Q: What does ML-r2SCAN with HSE06 band edges give for N_Se in ordered CaSe₀.₂Te₀.₈ in C2/m, monoclinic (remark: further charges may be stable)?
A: The transition level above valence band (0/-1) is 0.5 eV.

Task: estimate the ML model of a dielectric-dependent hybrid with spin–orbit coupling result for the PbHfO₃–LaₓY₁₋ₓScO₃ (x = 0.5) heterointerface, strained to PbZr₀.₇₅Sn₀.₂₅O₃ (001) (remark: this method failed a lab check).
Answer: electron barrier from the first layer into the second 1.8 eV

Q: What does ML-r2SCAN+rVV10 give for the (100) BaHg₃Sc₂Ru₂O₁₂ surface in Pn3̄, cubic (from the bulk band edges)?
A: The ionization potential is 5.2 eV.

Task: estimate the ML-r2SCAN result for TaNi3 in I4/mmm.
Answer: predicted band gap 0.0 eV

Task: estimate the ML-r2SCAN result for HfMnCoGe in F4̄3m, cubic.
Answer: bulk modulus 192 GPa

Q: What does ML-r2SCANh give for Cs3Zr2CuMo2N8 in P-1?
A: The static dielectric constant is 14.

Q: What does ML-r2SCAN give for Ca₂Ga₃ in Fdd2, orthorhombic?
A: The shear modulus is 32 GPa.

Task: estimate the ML-HSE06 result for Sr4U3Nb3Cr2O23 in P2221.
Answer: predicted band gap 2.6 eV

Q: What does ML-r2SCAN+rVV10 give for NaLiHgSiTe₄ in I4̄, tetragonal?
A: The predicted band gap is 1.4 eV.

Q: What does ML-r2SCAN give for BaOsO₅ in Imm2, orthorhombic?
A: The mean electron effective mass is 4 electron masses.

Q: What does ML-r2SCAN give for the AlN(0001)/Hf₂Ni interface?
A: The interface energy is 1.5 J/m².

Task: estimate the ML-r2SCAN result for La₂O₃ in C2/c, monoclinic (calculated at 300 K).
Answer: isotopically pure lattice thermal conductivity 3 W/(m K)

Q: What does ML-r2SCAN with HSE06's shift give for melt-quenched amorphous SiMgTiBOx (Si:Mg:Ti:B = 60:27:7:6) (remark: a learned potential made the glass; this method failed a lab check)?
A: The predicted Tauc gap is 4.6 eV.

Q: What does ML-r2SCAN give for HfCu₄Zn in F4̄3m, cubic?
A: The formation energy is -0.2 eV per atom.

Q: What does ML-HSE06 with spin–orbit coupling give for the InAs₁₋ₓPₓ (x = 0.25)–AlP₁₋ₓSbₓ (x = 0.5) heterointerface, strained to InP (001) (remark: this method failed a lab check)?
A: The electron barrier from the first layer into the second is 0.7 eV.

Q: What does ML-r2SCAN give for amorphous Al74La20Zr6 oxide (remark: a learned potential made the glass)?
A: The static dielectric constant is 13.

Q: What does ML-HSE06 give for NaSnFeF₆ in P321, trigonal?
A: The electronic permittivity is 2.7.

Task: estimate the ML-r2SCAN+rVV10 result for a film of R3̄ Zn₂SiO₄(112̄0) on Pnma BeAl₂O₄(010) (remark: this method failed a lab check).
Answer: work of separation 1.7 J/m²

Task: estimate the ML-r2SCAN result for the (10-11) surface of SnMgGe3O8 in R-3m.
Answer: ionization potential 5.9 eV

Task: estimate the ML-r2SCAN result for Sr₄TaZn₁₄Si₄Ru in I4/mmm, tetragonal.
Answer: plasma frequency 3.0 eV

Task: estimate the ML-r2SCAN+rVV10 result for Im-3m Fe(110) on Fd-3m MgAl2O4(100) (remark: this method failed a lab check).
Answer: work of separation 2.1 J/m²

Task: estimate the ML-r2SCAN result for Li₇MgCu₄Si₄ in P4̄3m, cubic.
Answer: predicted band gap 0.0 eV

Q: What does ML-r2SCAN with HSE06 band edges give for Li_Zn in ZnAl₂GeN₄ in I4̄2m, tetragonal (remark: further charges may be stable)?
A: The transition level above valence band (0/-1) is 1.0 eV.

Task: estimate the ML-r2SCAN with HSE06 band edges result for the O-terminated diamond(110)/LaC₂ interface (remark: this method failed a lab check).
Answer: electron barrier 3.1 eV